Estimates for ideal, clean interfaces

compound	functional	remark	result
hexagonal Nb3S4(11-20) with a hexagonal PtSn(10-10) overlayer	ML-estimated r2SCAN+rVV10	-	work of separation (WoS) 0.78 J/m^2
orthorhombic Sr2PdO3(001) with a rhombohedral Sr2NI(10-14) overlayer	ML-estimated r2SCAN+rVV10	-	work of separation (WoS) 0.89 J/m^2
Pt3Sn(111) on top of tetragonal zirconia-type HfO2(001)	ML-estimated r2SCAN+rVV10	this method failed a lab check: a work of adhesion's change between two substrates	interfacial cleavage energy 0.93 J/m^2
Pm-3m ErMg(100) on P63/m Si3N4(10-10)	ML-estimated r2SCAN+rVV10	this method failed a lab check: work of separation	work of separation (WoS) 3.53 J/m^2
Pnma NdRhO3(001) on I-42d CuBS2(110)	ML-estimated r2SCAN+rVV10	-	work of separation (WoS) 0.92 J/m^2
MgCu2-type ScNi2(111) with a hexagonal Ta3AlC2(0001) overlayer	ML-estimated r2SCAN+rVV10	-	work of separation (WoS) 4.99 J/m^2
P4/mcc NbTe4(110) on P63/mmc Ru(10-10)	ML-estimated r2SCAN+rVV10	-	work of separation (WoS) 2.45 J/m^2
rhombohedral Bi2GeTe4(0001) with a monoclinic ScAl3N4(010) [wurtzite (11-20)] overlayer	ML-estimated r2SCAN+rVV10	-	work of separation (WoS) 0.44 J/m^2
hexagonal AuSn(10-10) with a hexagonal Cr2AlC(10-10) overlayer	ML-estimated r2SCAN+rVV10	-	work of separation (WoS) 1.4 J/m^2
B1 MgO(100) with a tetragonal W2B(101) overlayer	ML-estimated r2SCAN+rVV10	this method failed a lab check: work of separation	work of separation (WoS) 0.95 J/m^2
ζ-Fe2N-type W2C(010) with an orthorhombic Mo2C(111) overlayer	ML-estimated r2SCAN+rVV10	-	work of separation (WoS) 5.25 J/m^2
NaCl-type KI(100) with a tetragonal HgCdTe2(100) [zincblende (110)] overlayer	ML-estimated r2SCAN+rVV10	-	work of separation (WoS) 0.17 J/m^2
tetragonal Ca4Sb2O(001) with a rhombohedral Zr3O(0001) overlayer	ML-estimated r2SCAN+rVV10	this method failed a lab check: work of separation	work of separation (WoS) 1.38 J/m^2
tetragonal BiOBr(001) with a body-centered cubic K(100) overlayer	ML-estimated r2SCAN+rVV10	this method failed a lab check: work of separation	work of separation (WoS) 0.62 J/m^2
Mg(0001) on top of MoSi2(001)	ML-estimated r2SCAN+rVV10	this method has passed no lab check, and failed one on pairs that react	interfacial cleavage energy 2 J/m^2
t-ZrO2(101) with a rhombohedral PdCoO2(0001) overlayer	ML-estimated r2SCAN+rVV10	this method failed a lab check: work of separation	work of separation (WoS) 2.32 J/m^2